These calculated values have been blurred a little, so none is exact

According to approximate HSE06, one Sc atom in place of a host Hf atom next to the H_i defect in monoclinic HfO2 (P21/c) has a defect-pair binding energy for Sc_Hf(-1) + H_i(-1) → Sc_Hf–H_i(-2) of -0.6 eV.